ML-DFT (r2SCAN) gives a neutral As vacancy in ZnGaAsS [R3m] (As-rich) a defect formation energy of 3.6 eV. ML-DFT (r2SCAN) gives a neutral Cs vacancy in Cs6Sr6NpBi2O18 [P63/mmc] (Cs-rich) a defect formation energy of 3.8 eV. ML-DFT (r2SCAN) predicts that a neutral vacant zirconium site (VZr) in MgZr₃Co₂ [No. 123] (Zr-rich limit) has a defect formation energy of 2.5 eV. ML-r²SCAN+rVV10 predicts that a neutral Te vacancy in MnCrTe4 [P-1] (Te-rich) has a defect formation energy of 1.2 eV. ML-DFT (r2SCAN) predicts that a neutral vacant antimony site (VSb) in NbIrSb [No. 74] (Sb-rich limit) has a defect formation energy of 2.3 eV. ML-DFT (r2SCAN) gives a neutral vacant yttrium site (VY) in YNi₅Sn [No. 194] (Y-rich limit) a defect formation energy of 3.9 eV. ML-DFT (r2SCAN) predicts that a neutral vacant antimony site (VSb) in AlSbO₄ [No. 30] (Sb-rich limit) has a defect formation energy of 11.9 eV. ML-DFT (r2SCAN) predicts that a neutral vacant zirconium site (VZr) in Zr₅Pd₄CuSn₅ [No. 44] (Zr-rich limit) has a defect formation energy of 1.8 eV. ML-DFT (r2SCAN) predicts that a neutral O vacancy in Ba4Ag2O [P21/m] (O-rich) has a defect formation energy of 5.6 eV. ML-DFT (r2SCAN) gives a neutral Sn vacancy in Ti4SnSi3 [P21/m] (Sn-rich) a defect formation energy of 1.5 eV. ML-DFT (r2SCAN) predicts that a neutral As vacancy in Sr3Ce2ThSb2As4 [I23] (As-rich) has a defect formation energy of 3.3 eV. ML-DFT (r2SCAN) gives a neutral vacant oxygen site (VO) in Hf₃SnO₂(AsO₄)₄ [No. 8] (O-rich limit) a defect formation energy of 2.0 eV. ML-DFT (r2SCAN) gives a neutral vacant zinc site (VZn) in Sc₂ZrZn₂ [No. 127] (Zn-rich limit) a defect formation energy of 1.7 eV. ML-DFT (r2SCAN) predicts that a neutral vacant oxygen site (VO) in AgSbO₃ [No. 148] (O-rich limit) has a defect formation energy of 3.0 eV. ML-r²SCAN+U predicts that a neutral vacant oxygen site (VO) in MgNi₂(LaO₃)₂ [No. 58] (O-rich limit) has a defect formation energy of 5.3 eV. ML-DFT (r2SCAN) gives a neutral vacant germanium site (VGe) in Bi₂GeO₄ [No. 62] (Ge-rich limit) a defect formation energy of 1.4 eV. ML-DFT (r2SCAN) predicts that a neutral vacant strontium site (VSr) in BaSrZn₅Au [No. 25] (Sr-rich limit) has a defect formation energy of 2.6 eV. ML-DFT (r2SCAN) gives a neutral vacant fluorine site (VF) in Na₂UF₆ [No. 162] (F-rich limit) a defect formation energy of 5.8 eV. ML-DFT (r2SCAN) gives a neutral vacant ruthenium site (VRu) in RuTi₆ [No. 63] (Ru-rich limit) a defect formation energy of 3.4 eV. ML-DFT (r2SCAN) gives a neutral Zr vacancy in HfZr3O6 [Cmm2] (Zr-rich) a defect formation energy of 2.2 eV. ML-DFT (r2SCAN) gives a neutral P vacancy in MgP2Zn2 [Cmce] (P-rich) a defect formation energy of 2.7 eV. ML-DFT (r2SCAN) predicts that a neutral vacant manganese site (VMn) in Er₂MnC₄ [No. 2] (Mn-rich limit) has a defect formation energy of 1.8 eV. ML-r²SCAN+U+rVV10 gives a neutral In vacancy in ScInW2O8 [P-3m1] (In-rich) a defect formation energy of 2.0 eV. ML-r²SCANh gives a neutral vacant strontium site (VSr) in Sr₂AuAs [No. 225] (Sr-rich limit) a defect formation energy of 3.2 eV.